Machine-learning estimates for known or invented materials:

monoclinic RbLa2SbP6O21 in Cc by ML-r2SCAN -> largest shear d 5.5 pC/N
orthorhombic Ba2Ge5N8 in Pmn2_1 by ML-r2SCAN -> largest shear d 2.44 pC/N
tetragonal CrSnPoO6 in P4_2nm by ML-r2SCAN+U and HSE06 -> largest shear d 2.88 pC/N
hexagonal Ca3TiO5 in P6_3mc by ML-r2SCAN -> largest shear d 11.7 pC/N
cubic Ag3Ge5P6 in I-43m by ML-r2SCAN -> largest shear d 2.30 pC/N
monoclinic K2CdGe2O6 in Cc by ML-r2SCAN -> largest shear d 21.5 pC/N
DyBO2Se in Cmc21 by ML-r2SCAN -> largest shear d 1.97 pC/N
YNaSeS in P21 by ML-r2SCAN -> largest shear d 4.6 pC/N
orthorhombic SrVOF4 in Fdd2 by ML-r2SCAN+U and HSE06 -> largest shear d 10.3 pC/N
trigonal BaAg2SiSe4 in P3_121 by ML-r2SCAN+rVV10 and r2SCAN -> largest shear d 7.7 pC/N
hexagonal RbSc(SeO3)2 in P6_3mc by ML-r2SCAN -> largest shear d 17.7 pC/N
CaGa2As2O7 in R32 by ML-r2SCAN -> largest shear d 2.80 pC/N